ErRe2 [P63/mmc] was studied in ML-r²SCAN, where its transverse sound velocity equals 1.9 km s⁻¹. Within ML-r²SCAN, Sc4Fe5Al [P4/mmm] is found to have a transverse sound velocity of 2.8 km s⁻¹.